Predictions of a model fitted to DFT (not first-principles results)

* glassy Fe87Pd13: ML-r²SCAN (remark: a learned potential made the glass) mass density 8.15 g/cm^3
* Al5In2P7 (R-3m), Al on In's site, in the growth that favours it most: ML-r2SCAN+rVV10 with HSE06 band edges (remark: further charges may be stable) E_form (EF at midgap) -0.05 eV
* barium aluminum borate difluoride (BaAl(BO3)F2) (P63/m): ML-HSE06 estimated bandgap 8.34 eV
* ZrWSe4Cl2 (C2), (101) surface: ML-r2SCAN+rVV10 ionisation energy 5.96 eV
* VMn2S4 (C2): ML-HSE06 estimated bandgap 0.76 eV
* Ga (I4/mmm), dilute Mg solute: ML-r²SCAN solution energy relative to the elemental solute -0.04 eV
* Ti19Cr2In3Te28 (P4/mmm): ML-r²SCAN shear elastic modulus 31.1 GPa
* CuCd2O2Br (R-3m), at 300 kelvin: ML-r2SCAN+rVV10 isotopically pure lattice thermal conductivity 4.1 W/(m K)
* Fm-3m vanadium nitride (100)/P63/mmc potassium bismuthide (0001): ML-r2SCAN+rVV10 with HSE06 band edges (remark: this method failed a lab check) n-type Schottky barrier height 0.11 eV
* (131)-oriented SnTeO4 surface (C2): ML-r²SCAN specific surface energy 0.70 J m⁻²
* Ag2HgSiSe4 (I-42m), Si vacancy, in the growth that favours it most: ML-r2SCAN with HSE06 band edges (remark: further charges may be stable) E_form (EF at midgap) 1.76 eV
* Zn10Pt2Sc (Fmmm): ML-r²SCAN unscreened plasma frequency 4.92 eV